Approximate values from a learned model for real and hypothetical materials (not calculations).

At the ML-r²SCAN+rVV10 level, the ML phosphorene/Nb2CS2 interface shows a Wad (unrelaxed) of 0.33 J/m².
According to ML-r²SCAN+rVV10, monolayer WSi2N4 on VTe2 has a Wad (unrelaxed) of 0.29 J/m².
According to ML-r²SCAN+rVV10, the ML zirconium disulfide/iridium ditelluride interface has a Wad (unrelaxed) of 0.28 J/m².
At the ML-r²SCAN+rVV10 level, the ML α-In2Se3 (tetrahedral indium down)/palladium(111) interface shows a Wad (unrelaxed) of 1.19 J/m².
At the ML-r²SCAN+rVV10 level, the ML platinum disulfide/zirconium silicon telluride interface shows a Wad (unrelaxed) of 0.27 J/m².
At the ML-r²SCAN+rVV10 level, the ML bismuth oxychloride/graphite interface shows a Wad (unrelaxed) of 0.25 J/m².
According to ML-r²SCAN+rVV10, the ML zirconium trisulfide/cobalt disilicide (110) interface has a Wad (unrelaxed) of 1.18 J/m².
According to ML-r²SCAN+rVV10, the ML antimony telluride/rhenium(10-10) interface has a Wad (unrelaxed) of 3.46 J/m².
According to ML-r²SCAN+rVV10, monolayer MoSe2 on Ag(111) has a Wad (unrelaxed) of 0.71 J/m².
According to ML-r²SCAN+rVV10, the ML indium monoselenide/zinc(10-10) interface has a Wad (unrelaxed) of 0.33 J/m².
According to ML-r²SCAN+rVV10, the ML hafnium disulfide/dicalcium nitride interface has a Wad (unrelaxed) of 2.13 J/m².
According to ML-r²SCAN+rVV10, the ML gallium telluride/iridium ditelluride interface has a Wad (unrelaxed) of 0.27 J/m².
At the ML-r²SCAN+rVV10 level, the ML gallium(II) sulfide/zinc(0001) interface shows a Wad (unrelaxed) of 0.32 J/m².
According to ML-r²SCAN+rVV10, the ML platinum ditelluride/Ti2CCl2 interface has a Wad (unrelaxed) of 0.22 J/m².
At the ML-r²SCAN+rVV10 level, monolayer WSe2 on Ti2CCl2 shows a Wad (unrelaxed) of 0.29 J/m².
At the ML-r²SCAN+rVV10 level, monolayer PtTe2 on NiSi2(111) shows a Wad (unrelaxed) of 0.76 J/m².
According to ML-r²SCAN+rVV10, the ML hafnium diselenide/titanium diselenide interface has a Wad (unrelaxed) of 0.25 J/m².
According to ML-r²SCAN+rVV10, monolayer PdS2 on Os(0001) has a Wad (unrelaxed) of 2.79 J/m².
At the ML-r²SCAN+rVV10 level, the ML palladium diselenide/nickel(111) interface shows a Wad (unrelaxed) of 2.60 J/m².
According to ML-r²SCAN+rVV10, the ML titanium trisulfide/niobium disulfide interface has a Wad (unrelaxed) of 0.31 J/m².
According to ML-r²SCAN+rVV10, the ML molybdenum disulfide/tantalum(110) interface has a Wad (unrelaxed) of 2.43 J/m².
At the ML-r²SCAN+rVV10 level, the ML WSSe (S side down)/rhodium ditelluride interface shows a Wad (unrelaxed) of 0.31 J/m².
At the ML-r²SCAN+rVV10 level, monolayer GaSe on TiN(100) shows a Wad (unrelaxed) of 0.59 J/m².